Surrogate-model predictions

crystal & symmetry & case & method & remark & result \\
\hline
zinc-blende GaAs & - & one Ti atom in place of a host Ga atom and one Se atom in place of a host As atom on neighbouring sites & ML-predicted HSE06 & - & complex binding energy with E_F at mid-gap 0.16 eV \\
wurtzite ZnO & P63mc & Cu_Zn-Ni_i pair & ML-predicted HSE06 & shallow levels aren't counted & location of ε(+2/+1) above the valence band edge 0.82 eV \\
zinc-blende GaP & - & +3 state of the interstitial Mn atom & ML-HSE06 & - & hopping barrier for long-range diffusion 1.18 eV \\
crystalline InGaZnO4, with Ga and Zn ordered in rows & - & 1NN complex of P on the Ga sublattice with the P-on-In substitution & estimated HSE06 & - & binding energy for E_F pinned at mid-gap -0.53 eV \\
molybdenite (MoS2) & P63/mmc & Al_Mo-Se_S complex & ML-predicted HSE06 & shallow levels aren't counted & thermodynamic -2/-3 level above the valence band 1.05 eV \\
4H-SiC & P63mc & complex of Co on the Si site and Ge substituting for Si & ML-estimated HSE06 & shallow levels aren't counted & transition level above valence band (0/-1) 1.25 eV \\
cubic BN & - & germanium in place of one boron atom next to zirconium in place of one boron atom & ML-estimated HSE06 & - & binding energy for all-neutral constituents 1.76 eV \\
sphalerite-type CdTe & - & nearest-neighbor pair of strontium replacing a cadmium atom and strontium in place of one cadmium atom & estimated HSE06 & - & binding energy (positive if they attract) (Sr_Cd(0) + Sr_Cd(0) → Sr_Cd–Sr_Cd(0)) -0.04 eV \\